Machine-learning estimates, not calculations

| compound | symmetry | case | functional | migration barrier [eV] |
|---|---|---|---|---|
| hexagonal SiC (silicon carbide) | P6$_{3}$mc | C-vacancy-assisted migration of C-site Cl, 4H, q=+2 | estimated DFT-HSE06 | 4.34 |
| monoclinic Al$_{2}$O$_{3}$ (aluminum oxide) | C2/m | interstitial Ta diffusion, θ-phase, q=+1 | surrogate DFT-r2SCAN | 0.97 |